# Surrogate-model predictions (not first-principles results)

ML-r²SCAN with HSE06 band edges run on 4H-SiC (000-1)/iridium interface (remark: this method failed a lab check) finished: barrier height Φ_Bp = 2.11 eV
ML-r²SCAN with HSE06 band edges run on gallium nitride (000-1)/BaGe6 interface (remark: this method failed a lab check) finished: barrier height Φ_Bp = 2.02 eV
ML-r²SCAN with HSE06 band edges run on CdZnTe2 (001)/TaRh3 interface (remark: this method failed a lab check) finished: barrier height Φ_Bp = 0.52 eV
ML-r²SCAN with HSE06 band edges run on zinc telluride (001)/V3Sn interface (remark: this method failed a lab check) finished: barrier height Φ_Bp = 0.62 eV
ML-r²SCAN with HSE06 band edges run on 3C-SiC (110)/Zr6FeAl2 interface (remark: this method failed a lab check) finished: barrier height Φ_Bp = 1.83 eV
ML-r²SCAN with HSE06 band edges run on HfW2 on AlP(110) (remark: this method failed a lab check) finished: barrier height Φ_Bp = 1.72 eV
ML-r²SCAN with HSE06 band edges run on indium phosphide (100)/ScGa3 interface (remark: this method failed a lab check) finished: barrier height Φ_Bp = 1.26 eV
ML-r²SCAN with HSE06 band edges run on 6H-SiC (0001)/diiridium phosphide interface (remark: this method failed a lab check) finished: barrier height Φ_Bp = 1.67 eV
ML-r²SCAN with HSE06 band edges run on AuSn on ZnO(0001) (remark: this method failed a lab check) finished: barrier height Φ_Bp = 2.63 eV
ML-r²SCAN with HSE06 band edges run on silicon (110)/copper dialuminide interface, with Ge segregation (remark: this method failed a lab check) finished: barrier height Φ_Bp = 0.56 eV
ML-r²SCAN with HSE06 band edges run on silicon (100)/Nb3Ga interface, with Bi segregation (remark: this method failed a lab check) finished: barrier height Φ_Bp = 0.80 eV
ML-r²SCAN with HSE06 band edges run on Yb3Si5 on GaN(0001) (remark: this method failed a lab check) finished: barrier height Φ_Bp = 2.50 eV